At the ML-r2SCAN meta-GGA level, Al16PdZn7 in Fm-3m shows a phonon-limited resistivity at 300 K of 9.0 μΩ cm. According to ML-GGA-PBEsol, Ca2AgGe2 in P4/mbm has a phonon-limited resistivity at 300 K of 32.6 μΩ cm.